Estimated by a model fitted to DFT

| crystal | functional | remark | interfacial work of separation [J m-2] |
|---|---|---|---|
| Co<sub>2</sub>FeAl(111) [Fm-3m]/Ag<sub>2</sub>BaSnS<sub>4</sub>(100) [I222] | ML-predicted r²SCAN+rVV10 | this method failed a lab check: work of separation | 2.37 |